Estimated by a model fitted to DFT

| formula | space group | system | functional | result |
|---|---|---|---|---|
| m-O2Zr | - | Be substituting for Zr complexed with Nb substituting for Zr | ML-predicted DFT-HSE06 | binding energy of the complex for EF at midgap (energy cost of separating the pair) 0.65 eV |
| alpha-quartz GeO2 | - | Al substituting for Ge complexed with As substituting for Ge | ML-predicted DFT-HSE06 | binding energy of the complex for EF at the CBM (energy cost of separating the pair) -0.39 eV |
| zinc-blende GaAs | F-43m | Sc on Ga's site next to Se on As's site | ML-estimated DFT-HSE06 | binding energy of the complex for Sc(Ga) (q = 0) + Se(As) (q = +1) ⇌ (Sc(Ga)-Se(As)) (q = +1) (energy cost of separating the pair) 0.18 eV |
| molybdenite (MoS2) | No. 194 | Si substituting for Mo complexed with Sr substituting for Mo | ML-predicted DFT-HSE06 | binding energy of the complex for neutral defects (energy cost of separating the pair) 1.32 eV |
| bixbyite In2O3 | Ia-3 | Sr on In's site next to interstitial H | ML-predicted DFT-HSE06 | binding energy of the complex for Sr(In) (q = 0) + H(i) (q = +1) ⇌ (Sr(In)-H(i)) (q = +1) (energy cost of separating the pair) 0.44 eV |
| monoclinic HfO2 | No. 14 | Fe substituting for Hf complexed with Si substituting for Hf | estimated DFT-HSE06 | binding energy of the complex for Fe(Hf) (q = -2) + Si(Hf) (q = 0) ⇌ (Fe(Hf)-Si(Hf)) (q = -2) (energy cost of separating the pair) 0.47 eV |
| sphalerite SeZn | - | Cu interstitial complexed with a Cu interstitial | ML-predicted DFT-HSE06 | binding energy of the complex for neutral defects (energy cost of separating the pair) 1.16 eV |
| zinc-blende BN | - | Ni interstitial complexed with an O interstitial | ML-estimated DFT-HSE06 | binding energy of the complex for Ni(i) (q = 0) + O(i) (q = 0) ⇌ (Ni(i)-O(i)) (q = 0) (energy cost of separating the pair) 1.58 eV |
| wurtzite OZn | No. 186 | Ge substituting for Zn complexed with P substituting for O | ML-estimated DFT-HSE06 | binding energy of the complex for Ge(Zn) (q = +2) + P(O) (q = -1) ⇌ (Ge(Zn)-P(O)) (q = +1) (energy cost of separating the pair) 1.8 eV |
| orthorhombic N2OSi2 | No. 36 | Al substituting for Si complexed with Zn substituting for Si | ML-estimated DFT-HSE06 | binding energy of the complex for Al(Si) (q = -1) + Zn(Si) (q = -2) ⇌ (Al(Si)-Zn(Si)) (q = -3) (energy cost of separating the pair) -1.51 eV |
| diamond cubic Si | No. 227 | F at a substitutional site complexed with a N interstitial | ML-estimated DFT-HSE06 | binding energy of the complex for F(Si) (q = +1) + N(i) (q = 0) ⇌ (F(Si)-N(i)) (q = +1) (energy cost of separating the pair) 2.89 eV |
| theta-Al2O3 | - | Cr interstitial complexed with a Li interstitial | ML-DFT-HSE06 | binding energy of the complex for EF at midgap (energy cost of separating the pair) -0.39 eV |
| 2H-Se2W | - | Al substituting for W complexed with Nb substituting for W | surrogate DFT-HSE06 | binding energy of the complex for EF at the CBM (energy cost of separating the pair) -1.4 eV |
| β-Ga2O3 | C2/m | C on O's site next to interstitial K | estimated DFT-HSE06 | binding energy of the complex for C(O) (q = 0) + K(i) (q = +1) ⇌ (C(O)-K(i)) (q = +1) (energy cost of separating the pair) 0.06 eV |
| rhombohedral perovskite AlLaO3 | - | In substituting for La complexed with Zr substituting for Al | surrogate DFT-HSE06 | binding energy of the complex for neutral defects (energy cost of separating the pair) 0.21 eV |
| hexagonal La2O3 | - | C substituting for O complexed with Si substituting for La | ML-predicted DFT-HSE06 | binding energy of the complex for C(O) (q = +4) + Si(La) (q = +1) ⇌ (C(O)-Si(La)) (q = +5) (energy cost of separating the pair) 1.66 eV |